A fitted model's guesses (not simulated directly):

[ML-HSE06+SOC] AlSb/InP on a (110) GaAs substrate (remark: this method failed a lab check): band offset VBM(first layer) − VBM(second layer) = 0.97 eV
[ML-r²SCAN with HSE06 band edges] InAlAs2(110) covered by ScNiGa2 (remark: this method failed a lab check): Schottky barrier Φ_n = 0.34 eV
[ML-r²SCAN on a learned potential's paths] SrMoO4 (I4_1/a), Sr interstitial migration, ion charge: 2, path: the easiest: migration barrier E_m = 0.39 eV
[ML-r2SCAN meta-GGA] Mg3RuAg2Al3 (P-62m): formation energy per atom = -0.22 eV per atom
[ML-r²SCAN+rVV10] monolayer phosphorene on RuO2(110): unrelaxed work of separation W_sep = 2.14 J m-2
[ML-HSE06 hybrid DFT] RhZr15Te8Se8 (P1): estimated band gap = 0.00 eV
[an ML model of the study of adsorption in HSE06 (starting from r²SCAN's structures)] MnGeO3 (R-3), (0001) surface: H adsorption energy (HSE06) = 1.16 eV
[ML-r2SCAN meta-GGA] SrInBiS4 (Pbca), T/K = 300: κ_L (isotopically pure) = 1.17 W/(m K)
[ML-r²SCAN+rVV10] glassy Hf0.96Al0.04O1.139N0.561 (remark: a learned potential made the glass): gravimetric density = 9.78 g/cc
[ML-r2SCAN meta-GGA] AlGeTe2 (R-3m): formation energy per atom = -0.11 eV per atom
[an ML model of a learned potential] glassy Si0.66Al0.34O1.264N0.377: specific mass = 2.62 g/cc
[ML-r²SCAN with HSE06 band edges] AlGaN2(000-1) covered by Ti4P3 (remark: this method failed a lab check): Schottky barrier Φ_n = 1.67 eV
[ML-r²SCAN with HSE06's shift] glassy Sn10As2Se32Te56 (remark: a learned potential made the glass; this method failed a lab check): estimated Tauc gap energy E_T = 0.64 eV
[ML-r²SCAN with HSE06 band edges] Al2O3 (R-3c), Al-site Sn (Sn_Al) (remark: further charges may be stable): donor level (+/0) above E_v = 5.86 eV
[ML-r2SCAN meta-GGA] ZnS(001) covered by WNi4: interface energy = 1.38 J m-2
[ML-r2SCAN meta-GGA] SrAlSn (Pnma): formation energy per atom = -0.46 eV per atom
[ML-r²SCAN, quasi-harmonic to first order] MgAuGe (P6_3mc): average linear CTE at room temperature (r2SCAN) = 17.6 ×10⁻⁶ K⁻¹
[ML-r2SCAN meta-GGA] CaPb2O5 (Cmcm), neutral vacant O site (Va_O), O-rich regime: E_f = 1.37 eV
[ML-r²SCAN+U] BaMnGe2O6 (C2/c): m_h = 10.5 m₀
[ML-r²SCAN+rVV10] glassy As3Se85Te12 (remark: a learned potential made the glass): Young's modulus = 12.7 GPa
[ML-r²SCAN with HSE06 band edges] MgHgSi2P4 (I-4), Si-site Al (Al_Si) (remark: further charges may be stable): acceptor level (0/−) above E_v = 0.10 eV
[ML-r2SCAN meta-GGA] La3AcO4Cl4 (P4/mmm): bulk modulus K = 75 GPa
[ML-r²SCAN+rVV10] InAuSi (P-6m2), (11-20) surface: surface energy γ = 0.70 J m-2
[ML-r²SCAN+rVV10 with HSE06 band edges] Rh(100) (Fm-3m) on a Cu3NbSe4(100) (P-43m) substrate (remark: this method failed a lab check): Schottky barrier Φ_n = 0.96 eV
[ML-r²SCAN+rVV10] amorphous Ti42Hf39Al19 oxide (remark: a learned potential made the glass): gravimetric density = 6.21 g/cc
[ML-r²SCAN with HSE06 band edges] Cu3PSe4 (I-42m), Se-site Sb (Sb_Se) (remark: further charges may be stable): acceptor level (0/−) above E_v = 0.27 eV
[ML-r2SCAN meta-GGA] PdHg (Pm-3m): formation energy per atom = -0.22 eV per atom
[ML-r2SCAN meta-GGA] glassy Si10Ge10Se25S55 (remark: a learned potential made the glass): static k value = 5.54
[ML-HSE06 hybrid DFT] amorphous Be62Ge27Sc11 oxynitride with 8% N (remark: a learned potential made the glass): estimated E_g (with band tails) = 4.50 eV
[ML-r²SCAN+rVV10] C-terminated antiperovskite-type Ti3AlC(111)–Pt(111) interface (remark: this method failed a lab check): separation work = 5.19 J m-2
[ML-r2SCAN meta-GGA] V6MnIr (Amm2): plasma energy = 4.46 eV
[ML-r2SCAN meta-GGA] CdSe(000-1) covered by YIn: interface energy = -1.69 J m-2